Surrogate-model predictions

According to surrogate DFT-HSE06, Ca replacing Al adjacent to Ti replacing Al in rhombohedral perovskite lanthanum aluminium oxide has an E$_b$ (positive if bound) for neutral pair from neutral constituents of 3.75 eV.
At the estimated DFT-HSE06 level, B replacing Si adjacent to In replacing Hf in hafnium(IV) silicate (I4$_1$/amd) (remark: shallow levels aren't counted) shows a (0/+) CTL above the VBM of 0.27 eV.
According to ML-predicted DFT-HSE06, diffusion of the S$_{O}$-V$_{O}$ complex in rhombohedral lithium metatantalate (doubly positive) has a migration barrier of 2.06 eV.
According to surrogate DFT-HSE06, N replacing O adjacent to Na replacing Sc in cubic scandium sesquioxide (Ia$\bar{3}$) (remark: shallow levels aren't counted) has a (3+/4+) CTL above the VBM of 0.37 eV.
According to ML-predicted DFT-HSE06, N replacing O adjacent to Sn replacing Al in alpha-aluminum(III) oxide (R$\bar{3}$c) (remark: shallow levels aren't counted) has a (2+/4+) CTL above the VBM of 0.52 eV.
According to ML-estimated DFT-HSE06, In replacing Ti adjacent to an interstitial Fe atom in anatase (titanium(IV) oxide) has an E$_b$ (positive if bound) for neutral pair from neutral constituents of 3.04 eV.
According to ML-DFT-HSE06, Ga replacing O adjacent to S replacing O in α-tin(II) oxide has an E$_b$ (positive if bound) for Ga$_{O}^{+}$ + S$_{O}^{0}$ → (Ga$_{O}$–S$_{O}$)$^{+}$ of 0.46 eV.
At the ML-predicted DFT-HSE06 level, C replacing Ti adjacent to Cd replacing Ti in antiferrodistortive strontium titanium trioxide shows an E$_b$ (positive if bound) for Fermi energy at mid-gap of 0.27 eV.
At the surrogate DFT-HSE06 level, S replacing O adjacent to an interstitial vanadium atom in baddeleyite (zirconium(IV) oxide) shows an E$_b$ (positive if bound) for S$_{O}^{0}$ + vanadium$_{i}^{2+}$ → (S$_{O}$–vanadium$_{i}$)$^{2+}$ of 0.29 eV.
At the ML-predicted DFT-HSE06 level, Re replacing Ga adjacent to an interstitial H atom in β-gallium sesquioxide (C2/m) shows an E$_b$ (positive if bound) for Re$_{Ga}^{0}$ + H$_{i}^{+}$ → (Re$_{Ga}$–H$_{i}$)$^{+}$ of 0.19 eV.
At the ML-predicted DFT-HSE06 level, an interstitial Li atom adjacent to an interstitial N atom in argutite (germanium(IV) oxide) shows an E$_b$ (positive if bound) for Fermi energy at the conduction band edge of 1.27 eV.
At the ML-DFT-HSE06 level, Fe replacing B adjacent to an interstitial H atom in h-boron nitride (P6$_3$/mmc) shows an E$_b$ (positive if bound) for Fe$_{B}^{-}$ + H$_{i}^{-}$ → (Fe$_{B}$–H$_{i}$)$^{2-}$ of -0.12 eV.
At the estimated DFT-HSE06 level, Mg replacing Si adjacent to Te replacing O in α-quartz silicon(IV) oxide shows an E$_b$ (positive if bound) for Mg$_{Si}^{0}$ + Te$_{O}^{0}$ → (Mg$_{Si}$–Te$_{O}$)$^{0}$ of 5.01 eV.
At the ML-predicted DFT-HSE06 level, interstitial Cl next to interstitial Fe in C (Fd-3m) (remark: shallow levels aren't counted) shows a (+/2+) CTL above the VBM of 1.11 eV.
At the ML-DFT-r2SCAN level, diffusion of the Ti$_{Zn}$-V$_{Zn}$ complex in zincblende zinc monoselenide (net charge 0) shows a migration barrier of 1.52 eV.
At the estimated DFT-r2SCAN level, diffusion of the Sb$_{Zn}$-V$_{Zn}$ complex in zincblende zinc telluride (doubly negative) shows a migration barrier of 1.46 eV.
According to ML-DFT-HSE06, Y replacing Ga adjacent to an interstitial Cu atom in alpha-gallium mononitride has an E$_b$ (positive if bound) for Y$_{Ga}^{0}$ + Cu$_{i}^{2+}$ → (Y$_{Ga}$–Cu$_{i}$)$^{2+}$ of 0.23 eV.
At the estimated DFT-HSE06 level, In replacing Mo adjacent to Y replacing Mo in 2H-moly disulfide shows an E$_b$ (positive if bound) for In$_{Mo}^{-}$ + Y$_{Mo}^{-}$ + h⁺ → (In$_{Mo}$–Y$_{Mo}$)$^{-}$ of 0.16 eV.
At the ML-DFT-HSE06 level, Ca replacing Hf adjacent to Ta replacing Hf in ordered Hf$_{0.5}$Zr$_{0.5}$O$_2$ (Pc) (ordered alloy structure) shows an E$_b$ (positive if bound) for Ca$_{Hf}^{2-}$ + Ta$_{Hf}^{+}$ → (Ca$_{Hf}$–Ta$_{Hf}$)$^{-}$ of 0.42 eV.
According to ML-DFT-HSE06, C on O's site next to Ga on Si's site in Si2N2O (Cmc21) (remark: shallow levels aren't counted) has a (-/0) CTL above the VBM of 2.41 eV.
According to ML-estimated DFT-HSE06, Ca interstitial migration in rhombohedral yttrium oxide fluoride (doubly positive) has a migration barrier of 1.87 eV.
At the ML-predicted DFT-r2SCAN level, diffusion of the Zr$_{Si}$-V$_{Si}$ complex in 4H-carborundum (doubly negative) shows a migration barrier of 3.72 eV.
According to surrogate DFT-HSE06, P replacing Cu adjacent to Ta replacing Cu in cuprite (red copper oxide) has an E$_b$ (positive if bound) for neutral pair from neutral constituents of -0.64 eV.
According to ML-predicted DFT-HSE06, Au replacing Si adjacent to Mn replacing Si in zincblende Si$_{0.5}$Ge$_{0.5}$ (F$\bar{4}$3m) (ordered alloy structure) has an E$_b$ (positive if bound) for Au$_{Si}^{-}$ + Mn$_{Si}^{0}$ → (Au$_{Si}$–Mn$_{Si}$)$^{-}$ of 0.39 eV.
According to surrogate DFT-HSE06, Zr interstitial migration in wurtzite zinc monoxide (doubly positive) has a migration barrier of 1.12 eV.
According to surrogate DFT-HSE06, Be on Hf's site next to W on Hf's site in HfO2 (Pca21) has an E$_b$ (positive if bound) for Be$_{Hf}^{2-}$ + W$_{Hf}^{2+}$ → (Be$_{Hf}$–W$_{Hf}$)$^{0}$ of 1.25 eV.
According to surrogate DFT-HSE06, a substitutional Ag dopant adjacent to a substitutional Ag dopant in diamond cubic elemental silicon (remark: shallow levels aren't counted) has a (-/0) CTL above the VBM of 0.68 eV.
At the ML-DFT-HSE06 level, Nb replacing Sn adjacent to Y replacing Sn in rutile tin(IV) oxide (P4$_2$/mnm) shows an E$_b$ (positive if bound) for neutral pair from neutral constituents of 2.91 eV.
At the surrogate DFT-HSE06 level, C replacing O adjacent to Nb replacing Y in cubic yttrium sesquioxide (Ia$\bar{3}$) shows an E$_b$ (positive if bound) for neutral pair from neutral constituents of 3.3 eV.
At the ML-predicted DFT-r2SCAN level, Ti migration by the interstitial mechanism in BeO (P63mc) (wurtzite, charge 0) shows a migration barrier of 1.37 eV.
At the estimated DFT-HSE06 level, Fe on In's site next to Sb on In's site in zinc-blende InP (F-43m) shows an E$_b$ (positive if bound) for Fermi energy at the valence band edge of 0.04 eV.
According to surrogate DFT-HSE06, C replacing Sb adjacent to an interstitial Ni atom in zincblende gallium(III) antimonide has an E$_b$ (positive if bound) for C$_{Sb}^{-}$ + Ni$_{i}^{0}$ → (C$_{Sb}$–Ni$_{i}$)$^{-}$ of 0.25 eV.